Estimates, from a fitted model

For each compound: ML-estimated energy gap [eV]; ML-estimated melting point [kelvin]; ML-estimated Debye temperature θ_D [K]; ML-estimated thermal conductivity κ [W/(m K)]; ML-estimated ε_0
K₂PtC₄S₄I₂ 2.2 670 150 1.12 7.1
CaHg₂N₂ 1.1 1100 220 4.67 19
Ag₂In₂GeTe₆ 0.9 920 160 0.64 14
Eu₂H₃Br 2.0 1100 250 2.99 11
Sr₂PSIBr₄ 2.6 840 160 0.458 11
Li₆ZnSe₄ 3.5 1400 330 3.15 9
Tb₀.₁₂Li₀.₀₈CdP₂ 1.5 1100 300 2.11 14
Cs3Bi0.6Sb1.4Br9 2.4 940 130 0.259 13
VS0.2O0.8 0.39 2400 550 7.5 12
CsNb₂PtSe₁₀ 1.2 1000 160 0.81 12
NdZnO₂ 3.1 1700 340 2.57 19
AlZnGaSe₄ 2.9 1400 270 2.73 9
Ge₁.₅Sn₀.₅Sb₂Te₅ 0.45 770 180 0.52 150
BCaClO₂ 6.8 1300 410 3.53 7.6
Na₂Cd₂Cr₃O₁₂ 2.3 1000 340 2.25 8
Ge0.5O2Sn0.5 4.0 1700 610 36.9 14
KLa0.04Y0.96GeS4 3.1 1300 240 1.43 11
Gd₂Ge₀.₈Si₁.₂O₇ 6.0 1900 440 2.05 13
Cs4Dy2CdCl12 (R-3m) 5.8 1100 170 0.52 7.9
HLi4S3 4.1 870 340 3.66 6.7
MgAg₂Sn₅Se₁₀ 1.0 930 180 0.495 28
Ba₀.₂₅Ca₀.₇₅O 5.5 2500 480 4.42 17
Y₂Ni₀.₉₉Co₀.₀₁MnO₆ (#14) 1.6 1900 490 3.03 16
Tm2HgO4 3.4 1900 280 2.77 14